A fitted model's guesses for known or invented materials (not calculations)

crystal & symmetry & system & method & γ_surf [J m-2] \\
\hline
La5RuSb3 & P63/mcm & (21-32) surface & ML-r2SCAN+rVV10 & 0.9 \\